Surrogate-model predictions (not first-principles results)

With an ML model of a dielectric-dependent hybrid with spin–orbit coupling, we obtain for the PbHfxGe1−xO3 (x = 0.75)–KTaO3 heterointerface, coherently strained to (001)-oriented PbHfO3 (remark: this method failed a lab check) a valence band lineup (PbHf0.75Ge0.25O3 measured from KTaO3) of 0.65 eV. Calculations on Si11H4C11Br4F8 in P-1 with ML-r2SCAN and r2SCAN+rVV10 yield an electronic dielectric constant of 3.25. Calculations on amorphous germanium-antimony-tellurium-sulfur (17 at.% Ge, 3 at.% Sb, 76 at.% Te and 4 at.% S) with ML-r2SCAN (remark: a learned potential made the glass) yield a static k value of 29.6. With ML-r2SCAN, we obtain for KLiLaTaO5 in P4/nmm a shear modulus of elasticity of 43.9 GPa. Calculations on ZnSe0.8125Te0.1875/In0.875Al0.125P on AlAs(110) with ML-HSE06 with spin–orbit coupling (remark: this method failed a lab check) yield a conduction band lineup (In0.875Al0.125P measured from ZnSe0.8125Te0.1875) of -0.11 eV. Calculations on a-Si-Ta-Al-La-O (cation ratio Si:Ta:Al:La = 31:30:21:18) with ML-r2SCAN (remark: a learned potential made the glass) yield a formation energy per atom of -3.14 eV/atom. Calculations on a neutral missing tellurium atom in barium tellurite in P2_1/c (Te-rich) with ML-r2SCAN yield a defect formation energy of 5.04 eV. Calculations on tetragonal AlGaAs2(001) [zincblende (100)] on an orthorhombic MoO3(100) substrate with ML-r2SCAN+rVV10 with HSE06 band edges yield a valence band lineup (AlGaAs2 measured from MoO3) of 2.80 eV. With ML-HSE06 with spin–orbit coupling, we obtain for the In0.3125Ga0.6875As0.125Sb0.875–AlxGa1−xSb (x = 0.125) heterointerface, coherently strained to (110)-oriented GaSb (remark: this method failed a lab check) a conduction band lineup (Al0.125Ga0.875Sb measured from In0.3125Ga0.6875As0.125Sb0.875) of 0.30 eV. Calculations on CsRbK2I4 in P2/m with ML-r2SCAN+rVV10 yield an average electron effective mass of 0.36 m_0. With ML-DD-RSH-CAM, we obtain for a missing phosphorus atom in Ge3P4 in P-43m (remark: further charges may be stable) a (-/0) level relative to the valence band maximum of 0.35 eV. With ML-r2SCAN, we obtain for amorphous SiO2/HfO2 with a dipole layer of Th oxide (3.6×10¹⁴ cations/cm²) (remark: a learned potential made the glass; this method failed a lab check; the HfO2 is largely crystalline) a ΔV_th of -0.413 V. With ML-r2SCAN+U, we obtain for Mg30CoCrO32 in P4/mmm a hole effective mass m_p* of 27.3 m_0. With ML-r2SCAN+rVV10, we obtain for Bi4CdS7 in Cm an average electron effective mass of 0.31 m_0. With an ML model of a dielectric-dependent hybrid with spin–orbit coupling, we obtain for the β-(AlxGa1−x)2O3 (x = 0.25)–β-Al0.5In0.25Ga1.25O3 heterointerface, coherently strained to (−201)-oriented β-AlIn0.25Ga0.75O3 (remark: this method failed a lab check) a conduction band lineup (β-Al0.5In0.25Ga1.25O3 measured from β-Al0.5Ga1.5O3) of -0.06 eV. With ML-HSEsol, we obtain for BaPbZr2Se6 in Pmn2_1 an electronic dielectric constant of 9.9. With ML-r2SCAN+rVV10 with HSE06 band edges, we obtain for an α-Pt2Si(101)/tetragonal MgSiAs2(101) Schottky contact (remark: this method failed a lab check) an electron barrier height of 1.09 eV. Calculations on the YZn12/In2AsP(110) contact with ML-r2SCAN yield an interfacial energy of 0.61 J m⁻². Calculations on YAl3Ag6Sb4Se16 in P2_1 with ML-r2SCAN+rVV10 yield a hole effective mass m_p* of 1.57 m_0. Calculations on a pair of Al_Te and Te_Al antisite defects in SrAl2Te2S2 in R-3m (charge: 0) with ML-r2SCAN yield a ΔE for site exchange of a nearby atom pair of 4.68 eV. With ML-r2SCAN+rVV10 with HSE06 band edges, we obtain for NiAl(110) on LaGaO3(120) (orthorhombic perovskite structure) an electron barrier height of 2.13 eV. Calculations on Co3Zr/amorphous SiO2 with ML-r2SCAN (remark: a learned potential made the glass; this method failed a lab check) yield an effective work function of 3.85 eV. Calculations on the (001) facet of Pb2YHo3S8 in C2/m with ML-r2SCAN (remark: 4f levels left out) yield a VBM depth below vacuum of 5.21 eV. Calculations on C6H6P4O4 in Cc with ML-r2SCAN+rVV10 yield an average electron effective mass of 3.1 m_0. Calculations on cubic SrTiO3(100) on a cubic BaTe(100) substrate with ML-r2SCAN+rVV10 with HSE06 band edges yield a valence band lineup (SrTiO3 measured from BaTe) of -2.50 eV. With an ML model of the study of adsorption in HSE06 (starting from r2SCAN's structures), we obtain for the (010) facet of Hf2GeN4 in Fddd an E_ads(H) from HSE06 of -0.87 eV. With ML-r2SCAN+rVV10 with HSE06 band edges, we obtain for a C49 ZrSi2(010)/SnSe(100) [Pnma] Schottky contact (remark: this method failed a lab check) an electron barrier height of 0.03 eV. Calculations on the InxAl1−xSb (x = 0.3125)–InSb heterointerface, coherently strained to (001)-oriented InSb with ML-HSE06 with spin–orbit coupling (remark: this method failed a lab check) yield a conduction band lineup (InSb measured from In0.3125Al0.6875Sb) of -0.68 eV. Calculations on an amorphous La0.6Zr0.4O1.46N0.16/4H-SiC stack with ML-r2SCAN with hybrid band edges (remark: a learned potential made the glass; this method failed a lab check) yield a ΔE_c (La0.6Zr0.4O1.46N0.16 relative to 4H-SiC) of 0.24 eV. Calculations on amorphous germanium-arsenic-selenium (32 at.% Ge, 15 at.% As and 53 at.% Se) with ML-r2SCAN with HSE06's shift (remark: a learned potential made the glass; this method failed a lab check) yield a predicted Tauc-plot optical bandgap of 1.27 eV. Calculations on Ra6Ac2Mo3O18 in R-3m with ML-r2SCAN yield a low-frequency dielectric constant of 38.4. Calculations on Yb3Ge5 on BP(001) with ML-r2SCAN yield an interfacial energy of 0.80 J m⁻².